- monolayer Bi₂Se₃/Ga(010) interface: ML-r2SCAN+rVV10 with HSE06 band edges (remark: this method failed a lab check) barrier height ΦBn -0.79 eV
- CsAgNpS3 (Cmcm): ML-r2SCAN and HSE06 εs 11.2
- amorphous Ge31Te56S13: ML-r²SCAN (remark: a learned potential made the glass) static dielectric constant ε0 22.2
- Ga(010) on an O-terminated PtCoO₂(01−11) substrate: ML-r2SCAN+rVV10 (remark: this method failed a lab check) separation work 2.24 J/m²